Approximate values from a learned model for real and hypothetical materials (not simulated directly)

ML-r²SCAN+rVV10 run on Ar(100) [Fm-3m]/BeS(100) [F-43m] junction (remark: this method failed a lab check) finished: work of separation = 0.12 J/m²
ML-r²SCAN with HSE06 band edges run on NbAl3 on InGaAs2(110) (remark: this method failed a lab check) finished: electron barrier = -0.17 eV
ML-r²SCAN run on Sr4MgAl2Si3O14 (P1, No. 1) finished: static dielectric constant = 8.2
ML-r²SCAN+rVV10 with HSE06 band edges run on TiN(001) on InTaO4(010) finished: electron barrier = 1.12 eV
ML-r²SCAN+rVV10 run on In8H12O2 (P-1, No. 2) finished: shear modulus = 9.2 GPa
ML-r²SCAN+rVV10 run on Fe(110) on C49-structured TiSi2(111) (remark: this method failed a lab check) finished: work of separation = 3.77 J/m²
ML-HSE run on Ho4Hf3O12 (C2/c), (110) surface, from the bulk band edges (remark: 4f levels left out) finished: ionization energy = 6.77 eV
ML-r²SCAN run on InSbSeS2 (Fdd2, No. 43) finished: static dielectric constant = 36.0